Estimated by a model fitted to DFT

[surrogate r²SCAN+rVV10] Pd(001) on a Sr2TiO4(001) (K2NiF4 type) substrate (remark: this method failed a lab check: a work of adhesion's change between two substrates): ideal work of separation = 1.2 J/m²
[surrogate r²SCAN+rVV10] Cmce CoGe2(110) on I-42d CuAlSe2(110) (remark: this method failed a lab check: work of separation): ideal work of separation = 1.07 J/m²
[surrogate r²SCAN+rVV10] cubic Co(100)/tetragonal Ba2HfS4(001) interface (remark: this method failed a lab check: work of separation): ideal work of separation = 1.35 J/m²
[surrogate r²SCAN+rVV10] Zr(0001) on a TiB(101) (FeB type) substrate (remark: this method has passed no lab check, and failed one on pairs that react): ideal work of separation = 4.79 J/m²
[surrogate r²SCAN+rVV10] cubic ScPt3(111)/monoclinic Pt3Si(110) interface: ideal work of separation = 3.96 J/m²
[surrogate r²SCAN+rVV10] I4/mmm WSi2(110) on Fm-3m Pb(111): ideal work of separation = 1.7 J/m²
[surrogate r²SCAN+rVV10] P63/mmc Ru(0001) on Pm-3m Ti3AlC(111): ideal work of separation = 5.33 J/m²
[surrogate r²SCAN+rVV10] I4/mmm ZrH2(112) on Fd-3m ZnCr2O4(110) (remark: this method failed a lab check: work of separation): ideal work of separation = 2.4 J/m²
[surrogate r²SCAN+rVV10] orthorhombic SrNbO3(100)/rhombohedral Ba3As2O8(01-12) interface (remark: this method failed a lab check: work of separation): ideal work of separation = 1.23 J/m²
[surrogate r²SCAN+rVV10] hexagonal Zr(0001)/tetragonal AlInP2(001) [zincblende (100)] interface (remark: this method failed a lab check: work of separation): ideal work of separation = 2.57 J/m²
[surrogate r²SCAN+rVV10] TaN(11-20) [P-6m2]/rhombohedral TeO3(01-12) interface (remark: this method failed a lab check: work of separation): ideal work of separation = 5.78 J/m²
[surrogate r²SCAN+rVV10] CuPd(110) on an AlN(10−10) (wurtzite type) substrate (remark: this method failed its lab check): ideal work of separation = 2.47 J/m²
[surrogate r²SCAN+rVV10] hexagonal BN(0001)/tetragonal SrAu2O4(110) interface: ideal work of separation = 0.35 J/m²
[surrogate r²SCAN+rVV10] Pm-3m Ti3AlC(100) on Fm-3m CaS(100) (remark: this method failed a lab check: work of separation): ideal work of separation = 1.41 J/m²
[surrogate r²SCAN+rVV10] Pm-3m CoAl(110) on Pnnm CrB4(100): ideal work of separation = 4.45 J/m²
[surrogate r²SCAN+rVV10] cubic Al(100)/orthorhombic PbZrO3(011) interface (remark: this method failed a lab check: work of separation): ideal work of separation = 1.46 J/m²
[surrogate r²SCAN+rVV10] cubic YbIn(111)/tetragonal MgF2(101) interface (remark: this method failed a lab check: work of separation): ideal work of separation = 0.83 J/m²
[surrogate r²SCAN+rVV10] rhombohedral CaUO4(01-12)/tetragonal BaTiO3(100) interface: ideal work of separation = 0.98 J/m²
[surrogate r²SCAN+rVV10] trigonal AlPO4(0001)/tetragonal Rb2HgO2(101) interface: ideal work of separation = 0.57 J/m²
[surrogate r²SCAN+rVV10] orthorhombic V2C(010)/W(111) [Im-3m] interface: ideal work of separation = 5.34 J/m²
[surrogate r²SCAN+rVV10] orthorhombic Gd3GaO6(110)/rhombohedral LaAlO3(01-12) interface: ideal work of separation = 1.79 J/m²
[surrogate r²SCAN+rVV10] rhombohedral RbNdO2(0001)/tetragonal Li2CN2(101) interface: ideal work of separation = 0.21 J/m²
[surrogate r²SCAN+rVV10] orthorhombic Cr3C2(100)/cubic Rh(100) interface: ideal work of separation = 5.08 J/m²
[surrogate r²SCAN+rVV10] hexagonal Mo2GaC(10-12)/tetragonal Nb5Te4(110) interface: ideal work of separation = 1.44 J/m²
[surrogate r²SCAN+rVV10] hexagonal TaB2(0001)/tetragonal YSi2(001) interface: ideal work of separation = 4.45 J/m²
[surrogate r²SCAN+rVV10] Ba(110) on W2C(111) (ζ-Fe2N structure) (remark: this method has passed no lab check, and failed one on pairs that react): ideal work of separation = 2.01 J/m²
[surrogate r²SCAN+rVV10] I222 Ag2BaSnSe4(010) on R-3m Sr2NI(0001): ideal work of separation = 0.64 J/m²
[surrogate r²SCAN+rVV10] P63/mmc CrSb(0001) on P63/mmc WS2(0001) (remark: this method failed a lab check: work of separation): ideal work of separation = 1.06 J/m²
[surrogate r²SCAN+rVV10] orthorhombic Nb3B4(101)/cubic Au(110) interface: ideal work of separation = 3.5 J/m²
[surrogate r²SCAN+rVV10] cubic AgCl(100)/cubic ScAuSn(110) interface: ideal work of separation = 1.35 J/m²
[surrogate r²SCAN+rVV10] tetragonal MgF2(100)/cubic BeSe(110) interface: ideal work of separation = 0.87 J/m²
[surrogate r²SCAN+rVV10] cubic Mo3Ga(110)/cubic Au(100) interface: ideal work of separation = 3.61 J/m²